Surrogate-model predictions

tetragonal TiGa₃(001) deposited on rhombohedral AlF₃(112̄0) | surrogate r²SCAN+rVV10 (remark: this method failed a lab check: work of separation) | work of separation (WoS): 0.65 J m-2
D03-ordered Fe₃Al(100) deposited on cubic InP(100) | surrogate r²SCAN+rVV10 (remark: this method failed a lab check: work of separation) | work of separation (WoS): 3.07 J m-2
Fm-3m Ag(100) on Im-3m Li(110) | surrogate r²SCAN+rVV10 | work of separation (WoS): 1.96 J m-2
cubic V₃Sb(100) deposited on polar orthorhombic ZrO₂(110) | surrogate r²SCAN+rVV10 (remark: this method failed a lab check: work of separation) | work of separation (WoS): 2.58 J m-2
cubic ScS(100) deposited on skutterudite IrAs₃(100) | surrogate r²SCAN+rVV10 (remark: this method failed a lab check: work of separation) | work of separation (WoS): 1.51 J m-2
orthorhombic CaTi₂O₄(021) deposited on L12 Ni₃Si(110) | surrogate r²SCAN+rVV10 | work of separation (WoS): 3.63 J m-2
hexagonal YSi₂(112̄0) deposited on face-centered cubic Ag(100) | surrogate r²SCAN+rVV10 | work of separation (WoS): 1.65 J m-2
cubic SiC₂N₄(111) deposited on orthorhombic PbBr₂(001) | surrogate r²SCAN+rVV10 | work of separation (WoS): 0.7 J m-2